Crystal; Symmetry; Theory; Bulk modulus [GPa]
MnLu8Hf11Zn19N40; Cm, #8; ML-DFT (r2SCAN); 177
KBa2ReS6; Fm-3m; ML-DFT (r2SCAN); 43.3
pentalithium aluminate; P2/m, #10; ML-DFT (r2SCAN); 90
lanthanum stannate; C2/m, #12; ML-r²SCAN+rVV10; 94